Compound, Symmetry, System, Method, Remark, (-1/0) charge transition level above the VBM [eV]
CuInO₂, No. 166, Fe_In center, ML-r2SCAN with HSE06 band edges, further charges may be stable, 1.66
Ga₂SiS, No. 122, Si_S center, ML-HSE, further charges may be stable, 0.40
GaAlSb2, I-42d, Cr on Al's site, ML-HSE, further charges may be stable, 0.41
LiNd₃Ge₂S₈F₂, No. 15, S_F center, ML-r2SCAN with HSE06 band edges, further charges may be stable; 4f levels left out, 1.17
ScAsS₃, No. 62, Co_Sc center, ML-r2SCAN+rVV10 with HSE06 band edges, further charges may be stable, 0.98
Ag₂HgGeTe₂S₂, No. 5, Ga_Ge center, ML-DD-RSH-CAM, further charges may be stable, 0.03
Sr₃Er₂O₆, No. 139, Li_Sr center, ML-DD-RSH-CAM, further charges may be stable; 4f levels left out, 1.74
CuBSe2, I-42d, Se vacancy, ML-r2SCAN with HSE06 band edges, further charges may be stable, 0.97
Y2Hf2O5Se2, I4/mmm, Mg on Y's site, ML-r2SCAN with HSE06 band edges, further charges may be stable, 0.16
BiGa₃O₆, No. 15, Bi_Ga center, ML-r2SCAN with HSE06 band edges, further charges may be stable, 3.42
BaO, No. 225, K_Ba center, ML-DD-RSH-CAM, further charges may be stable, 1.17
Bi₁₆Sc₁₅NbO₄₈, No. 1, Cr_Nb center, ML-HSE, further charges may be stable, 0.67
Au2O(SO3)2, Pba2, interstitial Cu, ML-HSE, further charges may be stable, 2.57
Cs₅SnP₃, No. 12, Ba_Cs center, ML-r2SCAN+rVV10 with HSE06 band edges, further charges may be stable, 1.26
ordered Sn₀.₅Ge₀.₅Te, No. 160, C_Te center, ML-r2SCAN+rVV10 with HSE06 band edges, further charges may be stable, 0.01
chalcopyrite AgAlTe₂, -, Mg_Al center, ML-r2SCAN with HSE06 band edges, further charges may be stable, 0.05
Cs₄As₃PN₈, No. 2, V_P center, ML-HSE, further charges may be stable, 2.08
CaZrV₂O₈, No. 119, Ir_Zr center, ML-HSE, further charges may be stable, 1.83
ordered MgTe₀.₅Se₀.₅, No. 156, Te_Mg center, ML-DD-RSH-CAM, further charges may be stable, 2.20
MgSiAs2, I-42d, As on Mg's site, ML-DD-RSH-CAM, further charges may be stable, 1.51
grossular garnet Ca₃Al₂Si₃O₁₂, -, vanadium-on-aluminum substitution, ML-HSE, further charges may be stable, 5.08
Sr₆Ca₃MgSi₄N₁₂, No. 147, Sr_Mg center, ML-HSE, further charges may be stable, 3.55
CuInSeS, No. 24, V_Cu center, ML-DD-RSH-CAM, further charges may be stable, 0.08
YScO₃, No. 185, Nb_Y center, ML-r2SCAN with HSE06 band edges, further charges may be stable, 4.62
NiSc₂₄Se₂₄S₂₃, No. 1, N_S center, ML-HSE, further charges may be stable, 0.41
Sr2CaMoO6, P21/c, Li on Sr's site, ML-DD-RSH-CAM, further charges may be stable, 2.29
ScAuS₂, No. 14, N_S center, ML-r2SCAN with HSE06 band edges, further charges may be stable, 0.05
BaAl(BO₃)F₂, No. 190, Mn_Al center, ML-HSE, further charges may be stable, 4.06
ordered Sc₀.₁₂₅Al₀.₈₇₅N, No. 8, Fe_Sc center, ML-DD-RSH-CAM, further charges may be stable, 3.89
ordered Hf₀.₇₅Zr₀.₂₅O₂, No. 1, Nb_Hf center, ML-r2SCAN with HSE06 band edges, further charges may be stable, 4.22
Cs₂Te₂S, No. 9, Sr_Cs center, ML-r2SCAN with HSE06 band edges, further charges may be stable, 1.41
Cd2ZnSnSe3S, Cm, Cd vacancy, ML-r2SCAN with HSE06 band edges, further charges may be stable, 0.15